Neural-network predictions for possibly hypothetical materials (not simulated directly).

Calculations on orthorhombic V3B4(112) on top of tetragonal CuGaSe2(110) with ML-r2SCAN+rVV10 (remark: this method failed a lab check) yield a work of separation of 1.6 J/m². Calculations on cubic Fe3O4(110) on top of cubic HfO2(110) with ML-r2SCAN+rVV10 (remark: this method failed a lab check) yield a work of separation of 2.2 J/m². Calculations on cubic CaF2(110) on top of cubic LuMg(100) with ML-r2SCAN+rVV10 (remark: this method failed a lab check) yield a work of separation of 1.2 J/m². Calculations on I4/m Ta4N5(001) on Fm-3m NaBr(100) with ML-r2SCAN+rVV10 (remark: this method failed a lab check) yield a work of separation of 0.5 J/m². Calculations on tetragonal AuBr(001) on top of TiO2(112) [I4_1/amd] with ML-r2SCAN+rVV10 (remark: this method failed a lab check) yield a work of separation of 0.2 J/m². With ML-r2SCAN+rVV10, we obtain for tetragonal TeO2(101) on top of triclinic HfZrO4(001) [baddeleyite (001)] (remark: this method failed a lab check) a work of separation of 1.2 J/m². Calculations on P63mc GaN(11-20) on Fm-3m BaF2(111) with ML-r2SCAN+rVV10 (remark: this method failed a lab check) yield a work of separation of 1.0 J/m². Calculations on cubic VN(100) on top of cubic ScAs(100) with ML-r2SCAN+rVV10 (remark: this method failed a lab check) yield a work of separation of 1.1 J/m². With ML-r2SCAN+rVV10, we obtain for Fm-3m HfN(100) on R-3m TlBiS2(0001), fit 2 (remark: this method failed a lab check) a work of separation of 0.8 J/m². Calculations on monoclinic V2O5(001) on top of hexagonal Li3As(0001) with ML-r2SCAN+rVV10 (remark: this method failed a lab check) yield a work of separation of 1.6 J/m². With ML-r2SCAN+rVV10, we obtain for hexagonal Zr2InN(0001) on top of tetragonal WO3(001) (remark: this method failed a lab check) a work of separation of 3.5 J/m². With ML-r2SCAN+rVV10, we obtain for tetragonal Ir3Si(001) on top of hexagonal Si3N4(10-10) (remark: this method failed a lab check) a work of separation of 3.1 J/m². With ML-r2SCAN+rVV10, we obtain for hexagonal Hf(0001) on top of monoclinic ZrS3(001) (remark: this method failed a lab check) a work of separation of 3.5 J/m². Calculations on trigonal SnS2(0001) on top of rhombohedral AgScO2(0001), fit 2 with ML-r2SCAN+rVV10 (remark: this method failed a lab check) yield a work of separation of 1.0 J/m². Calculations on cubic ScPt(110) on top of hexagonal GaN(11-20) with ML-r2SCAN+rVV10 (remark: this method failed a lab check) yield a work of separation of 2.3 J/m². Calculations on rhombohedral Bi(0001) on top of rhombohedral AgScO2(01-12), fit 2 with ML-r2SCAN+rVV10 (remark: this method failed a lab check) yield a work of separation of 0.4 J/m².